Q: What does ML-r2SCAN+rVV10 with HSE06 band edges give for InSe(0001) (P-6m2) on cubic HfO2(111)?
A: The valence-band offset (InSe minus HfO2) is 2.13 eV.

Task: estimate the ML-r2SCAN+rVV10 with HSE06 band edges result for orthorhombic Y3TaO7(100) on orthorhombic Al4CO4(110).
Answer: valence-band offset (Y3TaO7 minus Al4CO4) -0.29 eV

Task: estimate the ML-r2SCAN+rVV10 with HSE06 band edges result for cubic Mg2Ge(110) on cubic BeSe(110).
Answer: valence-band offset (Mg2Ge minus BeSe) 1.88 eV

Task: estimate the ML-r2SCAN+rVV10 with HSE06 band edges result for Ga5C3N(0001) (P6_3/mmc) on tetragonal KAgO(101).
Answer: valence-band offset (Ga5C3N minus KAgO) 1.24 eV